Within ML-HSE06 hybrid DFT, zinc orthovanadate (Zn$_3$V$_2$O$_8$) (R3, no. 146) is found to have an estimated band gap E$_g$ of 4.5 eV. amorphous SiO$_2$-SrO-TiO$_2$ (molar ratio 52:43:5) was studied in an ML model of a learned potential, where its density ρ equals 3.4 g/cm³. WFeRhGa (P2$_1$/c, no. 14) was studied in ML-r2SCAN meta-GGA, where its modulus of rigidity equals 84 GPa. LaCu$_2$PN (Cmcm, no. 63) was studied in ML-r2SCAN meta-GGA, where its E$_{form}$ equals -0.8 eV per atom. LaErO3 (Pnma) was studied in ML-PBE0, where its E$_{form}$ equals -3.7 eV per atom. an In (101)/LaGaO$_3$ (010) stack was studied in ML-r2SCAN+rVV10 (remark: this method failed a lab check), where its work of separation equals 1.7 J/m^2. Within ML-r2SCAN meta-GGA, Mn$_2$RuIr$_6$ (P$\bar{1}$, no. 2) is found to have a plasma energy ħω_p of 3.0 eV. Within ML-r2SCAN meta-GGA, VCuSb (P4/nmm, no. 129) is found to have a plasma energy ħω_p of 3.4 eV. Within ML-r2SCAN meta-GGA, the NiPdP (21$\bar{3}$0) surface (P$\bar{6}$2m, no. 189) is found to have a WF of 4.9 eV. MoGaGe (P4/mbm, no. 127) was studied in ML-r2SCAN meta-GGA, where its bulk modulus K equals 166 GPa. Within ML-r2SCAN meta-GGA, the Ti$_{12}$PdAl$_3$ (311) surface (P4/mmm, no. 123) is found to have a γ$_{surf}$ of 2.0 J/m^2. Within ML-r2SCAN meta-GGA, the VCoSi/Si (111) metal-semiconductor junction, with interfacial Te is found to have a γ$_{int}$ of 1.5 J/m^2. a Ta (110)/BaF$_2$ (111) stack was studied in ML-r2SCAN+rVV10 with HSE06 band edges, where its Schottky barrier Φ$_n$ equals 2.4 eV. A dilute Al dopant in zirconium (Zr) (Im$\bar{3}$m, no. 229) was studied in ML-r2SCAN meta-GGA, where its enthalpy of solution from the pure element equals -0.8 eV. Within ML-HSE06 + spin-orbit coupling, GaP$_{0.75}$As$_{0.25}$/MgS, coherently strained to (001)-oriented MgS$_{0.9375}$Te$_{0.0625}$ (remark: this method failed a lab check) is found to have a ΔE$_c$ (second layer relative to the first layer) of 0.4 eV. cubic Xe (100) with a rhombohedral InF$_3$ (01$\bar{1}$2) overlayer was studied in ML-r2SCAN+rVV10 (remark: this method failed a lab check), where its work of separation equals 0.1 J/m^2. the Nb$_4$VAs$_5$Ir$_3$ (221) surface (P4/nmm, no. 129) was studied in ML-r2SCAN meta-GGA, where its WF equals 4.4 eV. HfTiO4 (P-4m2) was studied in ML-r2SCAN meta-GGA, where its bulk modulus K equals 208 GPa. Sr$_4$ZrTi$_3$O$_{12}$ (P$\bar{1}$, no. 2) was studied in ML-r2SCAN meta-GGA, where its static ε$_r$ equals 136. Within ML-HSE06 + spin-orbit coupling, In$_{0.375}$Ga$_{0.625}$As$_{0.8125}$P$_{0.1875}$/Ga$_{0.375}$In$_{0.625}$As, coherently strained to (001)-oriented AlP$_{0.3125}$Sb$_{0.6875}$ (remark: this method failed a lab check) is found to have a ΔE$_v$ (first layer relative to the second layer) of 0.0 eV. Within ML-r2SCAN meta-GGA, the Ti$_3$CS$_6$ (201) surface (Cmmm, no. 65) is found to have an energy of hydrogen adsorption with the regularized-restored SCAN (r²SCAN) functional of -0.3 eV. The neutral silver vacancy (VAg) in Ag$_2$InBS$_4$ (I$\bar{4}$, no. 82) (Ag-rich conditions) was studied in ML-r2SCAN meta-GGA, where its E$_{form}$ equals 0.7 eV. The (001) surface of ScCuSiAs (P4/nmm) was studied in ML-r2SCAN meta-GGA, where its WF equals 5.1 eV. Within an ML model of a dielectric-dependent hybrid + spin-orbit coupling, β-AlGa$_{0.75}$In$_{0.25}$O$_3$/β-Al$_{1.25}$In$_{0.25}$Ga$_{0.5}$O$_3$, coherently strained to (010)-oriented β-Al$_{0.75}$In$_{0.5}$Ga$_{0.75}$O$_3$ (remark: this method failed a lab check) is found to have a ΔE$_c$ (second layer relative to the first layer) of 0.1 eV. WSn$_2$N$_4$ (I4/mmm, no. 139) was studied in ML-DFT (PBEsol), where its modulus of rigidity equals 95 GPa. Within ML-r2SCAN meta-GGA, CrIr on amorphous HfO2 (remark: a learned potential made the glass) is found to have an unrelaxed W$_{sep}$ of 2.8 J/m^2. amorphous Pr$_{0.8}$Zr$_{0.2}$O$_{1.6}$ on 1L-WS$_2$ was studied in ML-r2SCAN with hybrid band edges (remark: a learned potential made the glass; this method failed a lab check; 4f levels left out), where its conduction band discontinuity (insulator relative to the semiconductor) equals 3.2 eV. Within an ML model of a dielectric-dependent hybrid + spin-orbit coupling, KNbO$_3$/AgTaO$_3$, coherently strained to (001)-oriented SrHf$_{0.25}$Ti$_{0.75}$O$_3$ (remark: this method failed a lab check) is found to have a ΔE$_v$ (first layer relative to the second layer) of -0.5 eV. Within ML-r2SCAN+rVV10, NaSr$_2$Mg$_2$Sb$_3$ (Pnma, no. 62) is found to have an effective mass (holes) of 0.5 m₀. Within an ML model of a dielectric-dependent hybrid + spin-orbit coupling, β-In0.25Ga1.75O3/β-Al0.25In0.25Ga1.5O3 on β-AlGaO3(010) (remark: this method failed a lab check) is found to have a ΔE$_v$ (first layer relative to the second layer) of 0.0 eV. Ba3SnB (Pm-3m) was studied in ML-r2SCAN meta-GGA, where its modulus of rigidity equals 17 GPa. Within ML-r2SCAN+rVV10 with HSE06 band edges, the PdTe$_2$/1L-WSSe (S side down) junction (remark: this method failed a lab check) is found to have a Schottky barrier Φ$_n$ of 0.8 eV.